Estimates, from a fitted model

For each compound: ML-estimated c lattice parameter [nm]; ML-estimated mean atomic volume [Å³]; ML-estimated bulk modulus [GPa]
K3Cs6InSb4 (P63/mmc, #194): 1.345 44.1 14.7
TbAgC (P-62m, #189): 0.3676 16.98 117
BaP2Zn3H2O10 (R-3m, #166): 1.466 11.39 75
LuGaTe3 (R-3c): 1.543 31.4 31.9
MgS2 (I4/mcm, #140): 0.808 18.75 67
La3Li2 (P42/mnm, #136): 0.844 32.5 24.3
sodium hexafluoroiridate(IV) (P-3m1, #164): 0.567 13.22 35.6
Al5Sb3 (I4/mcm, #140): 0.755 22.9 57
Rb3Hf2Br9 (P63/mmc, #194): 1.129 33.4 14.1
MgPd5 (P6/mmm, #191): 0.546 15.42 157
CaSiS6Te (P312, #149): 0.735 23.6 36.5
CsBa0.1Mn0.9P (P4/nmm): 1.001 28.6 23.2
ErFe11Si (I4/mmm): 0.536 12.96 144
SrCo1.64Fe0.36As2 (I4/mmm, #139): 1.242 18.43 66
Tm2P7Ir12 (P-6): 0.3777 14.62 245
Al2NiSe4 (I-4): 1.226 22.3 39.0
Mo5P2.13B0.87 (I4/mcm, #140): 0.613 13.25 274
Tm8In3Rh (P63mc, #186): 0.747 26.0 66
CaCd(SeCN)4 (I-4, #82): 0.765 21.7 14.3
LuFe0.1Mn0.9O3 (P63cm, #185): 1.179 12.21 172
CeAsS2O (P4/nmm): 1.164 20.3 66
Ti4MnSb2 (I4/mcm): 0.511 18.19 104
BaBeSbF (P4/nmm): 0.941 22.3 52
Li0.92Ag0.08GaSe2 (I-42d, #122): 1.146 22.9 43.5